{"compound": "C5H11MnNO6", "space_group": "Cc", "method": "ML-r2SCAN", "bulk/shear modulus ratio": 2.56}
{"compound": "Co4Pd3", "space_group": "Immm", "method": "ML-r2SCAN", "absorption cross section per unit volume of a small sphere in water from 400 to 700 nm [μm²/μm³]": 14.1}